Crystal  Theory  Result
tetragonal BiOBr(001) grown on cubic Si(110), coincidence cell 2  ML-r2SCAN+rVV10 with HSE06 band edges  ΔE_v (BiOBr relative to Si) -2.52 eV
cubic BaF₂(110) grown on tetragonal Ba₂CaWO₆(001)  ML-r2SCAN+rVV10 with HSE06 band edges  ΔE_v (BaF₂ relative to Ba₂CaWO₆) -2.90 eV
cubic Ba₂MgWO₆(100) grown on tetragonal Bi₂O₂Se(103)  ML-r2SCAN+rVV10 with HSE06 band edges  ΔE_v (Ba₂MgWO₆ relative to Bi₂O₂Se) -1.59 eV
P-4m2 AlInAs2(100) [zincblende (110)] on Fd-3m Ge(110)  ML-r2SCAN+rVV10 with HSE06 band edges  ΔE_v (AlInAs₂ relative to Ge) -0.88 eV
P63mc InN(0001)A on Cmc21 Rb2S3(010)  ML-r2SCAN+rVV10 with HSE06 band edges  ΔE_v (InN relative to Rb₂S₃) 0.00 eV
B3 AlSb(110) grown on cubic GaAs(110)  ML-r2SCAN+rVV10 with HSE06 band edges  ΔE_v (AlSb relative to GaAs) -0.03 eV
cubic VFeSb(110) grown on cubic RuTe₂(110)  ML-r2SCAN+rVV10 with HSE06 band edges  ΔE_v (VFeSb relative to RuTe₂) 0.48 eV
double perovskite Ca₃WO₆(010) grown on orthorhombic ZnCl₂(010)  ML-r2SCAN+rVV10 with HSE06 band edges  ΔE_v (Ca₃WO₆ relative to ZnCl₂) 0.43 eV
pyrochlore-type La₂Zr₂O₇(110) grown on tetragonal ScVO₄(101)  ML-r2SCAN+rVV10 with HSE06 band edges  ΔE_v (La₂Zr₂O₇ relative to ScVO₄) 0.30 eV
trigonal SnSe₂(0001) grown on tetragonal AgLaOS(001)  ML-r2SCAN+rVV10 with HSE06 band edges  ΔE_v (SnSe₂ relative to AgLaOS) -0.67 eV
α-Bi₂Ti₄O₁₁(201̄) grown on cubic ZrO₂(111)  ML-r2SCAN+rVV10 with HSE06 band edges  ΔE_v (Bi₂Ti₄O₁₁ relative to ZrO₂) 0.43 eV
rhombohedral double perovskite Ba₂BiSbO₆(101̄4) grown on cubic CdS(110)  ML-r2SCAN+rVV10 with HSE06 band edges  ΔE_v (Ba₂BiSbO₆ relative to CdS) 0.12 eV
tetragonal BaHfN₂(001) grown on SiC(110) (F4̄3m), coincidence cell 2  ML-r2SCAN+rVV10 with HSE06 band edges  ΔE_v (BaHfN₂ relative to SiC) 1.15 eV
Fm-3m CeO2(110) on I-4 Cu2ZnSnS4(100)  ML-r2SCAN+rVV10 with HSE06 band edges  ΔE_v (CeO₂ relative to Cu₂ZnSnS₄) -0.98 eV
F-43m ZnS(110) on I-42m Ag2BaGeS4(001)  ML-r2SCAN+rVV10 with HSE06 band edges  ΔE_v (ZnS relative to Ag₂BaGeS₄) -0.97 eV
Pm-3m Ca3SnO(110) on P63/m Si3N4(10-10)  ML-r2SCAN+rVV10 with HSE06 band edges  ΔE_v (Ca₃SnO relative to Si₃N₄) 3.06 eV
cubic InP(100) grown on orthorhombic Na₂PtO₂(001)  ML-r2SCAN+rVV10 with HSE06 band edges  ΔE_v (InP relative to Na₂PtO₂) 0.38 eV
chalcopyrite CuAlTe₂(110) grown on hexagonal BaAgP(101̄0)  ML-r2SCAN+rVV10 with HSE06 band edges  ΔE_v (CuAlTe₂ relative to BaAgP) -0.81 eV
orthorhombic Sr₃P₄(100) grown on cubic PbSe(110)  ML-r2SCAN+rVV10 with HSE06 band edges  ΔE_v (Sr₃P₄ relative to PbSe) -0.21 eV
orthorhombic Si₂N₂O(110) grown on monoclinic ScAl₃N₄(010) [wurtzite (11-20)]  ML-r2SCAN+rVV10 with HSE06 band edges  ΔE_v (Si₂N₂O relative to ScAl₃N₄) -0.68 eV
P42/mnm MgF2(110) on R-3c TeO3(01-12), fit 2  ML-r2SCAN+rVV10 with HSE06 band edges  ΔE_v (MgF₂ relative to TeO₃) -1.20 eV
I-42d MgGeP2(001) on P-43m Cu3TaSe4(100)  ML-r2SCAN+rVV10 with HSE06 band edges  ΔE_v (MgGeP₂ relative to Cu₃TaSe₄) 0.39 eV
Pna21 ZnSiN2(100) on R3m MoS2(0001)  ML-r2SCAN+rVV10 with HSE06 band edges  ΔE_v (ZnSiN₂ relative to MoS₂) -1.21 eV
P4mm BaTiO3(100) on Pnma ThS2(100)  ML-r2SCAN+rVV10 with HSE06 band edges  ΔE_v (BaTiO₃ relative to ThS₂) -0.96 eV
orthorhombic Rh₂O₃(100) grown on cubic MgAl₂O₄(100)  ML-r2SCAN+rVV10 with HSE06 band edges  ΔE_v (Rh₂O₃ relative to MgAl₂O₄) 2.16 eV
ε-GaSe(0001) grown on rhombohedral B₆As(0001)  ML-r2SCAN+rVV10 with HSE06 band edges  ΔE_v (GaSe relative to B₆As) 1.68 eV
cubic KZnF₃(110) grown on cubic Rb₂Te(111), coincidence cell 2  ML-r2SCAN+rVV10 with HSE06 band edges  ΔE_v (KZnF₃ relative to Rb₂Te) -4.93 eV
I-4 ZnAl2Te4(100) on Fd-3m Ge(100), fit 2  ML-r2SCAN+rVV10 with HSE06 band edges  ΔE_v (ZnAl₂Te₄ relative to Ge) -0.99 eV
Fm-3m NaCl(100) on P4mm BaTiO3(100), fit 2  ML-r2SCAN+rVV10 with HSE06 band edges  ΔE_v (NaCl relative to BaTiO₃) -0.14 eV
P42/mnm ZnF2(100) on Fd-3m Ge(100)  ML-r2SCAN+rVV10 with HSE06 band edges  ΔE_v (ZnF₂ relative to Ge) -5.11 eV
hexagonal WS₂(0001) grown on trigonal CaZn₂P₂(0001)  ML-r2SCAN+rVV10 with HSE06 band edges  ΔE_v (WS₂ relative to CaZn₂P₂) -0.75 eV
cubic BaF₂(111) grown on hexagonal MoTe₂(0001)  ML-r2SCAN+rVV10 with HSE06 band edges  ΔE_v (BaF₂ relative to MoTe₂) -4.02 eV